Estimated by a model fitted to DFT

estimated HSE06 run on rhombohedral perovskite LaAlO3, vacancy of La next to a vacancy of La finished: binding energy (positive if they attract) (v_La(0) + v_La(0) → v_La–v_La(0)) = 1.4 eV
estimated HSE06 run on tetragonal SrTiO3, La atom occupying a Sr site next to N at an O site (remark: shallow levels aren't counted) finished: CBM-referenced depth of ε(+4/+3) = 1.96 eV